Estimates from a network trained on simulations (not simulated directly).

Calculations on monoclinic Rb2LiBO3 (space group C2) with ML-r²SCAN yield an E_form of -2.17 eV/atom.